Estimates, from a fitted model

Table. ML-estimated Young's modulus [GPa].
Co2(FeSi)3 | 275
CaMgGe0.3Si0.7 [Pnma] | 93
Zr4CrCN4 | 348
CsAgN2 | 25.5
LuGa | 113
La0.45Gd0.55 | 43.0
SrAl3 [Pm-3m] | 82
Er0.667Yb0.667Lu0.567Ga0.1001Si2O7 | 192
Ti2AlC0.71N0.29 | 279
Ti0.2V0.8C | 473
Ag0.03C0.98Au0.97 | 83
Sb2Mo0.08W0.92O6 | 95
Re0.9Fe0.1 | 444
Nd3SeRu | 62
Na2TcF6 | 44.7
Er2Yb2Lu2Ge6O21 | 168
ScGaO3 | 237
Pd0.648Ni0.3645Mn0.975Te1.0125 | 63
Rh2CO | 152
Nb0.69Zr0.31C | 467
CeAlSi0.71Pt0.29 | 122
SnSi3Te4 | 39.6
Ta0.3Fe0.7 | 277
Al3Si2 | 103
Ni4Sb11.58Sn0.42 | 112
C0.87Nb0.99Ti0.01 | 440
Mn2Ir3 [R-3m] | 385
Ti0.36Cr0.43S0.042Hf0.168Os | 305
Ti0.89In0.11 | 131
Lu0.74Sc0.26MnSi | 169
Ta4SbH9N4 | 91
Lu2AlC2 | 208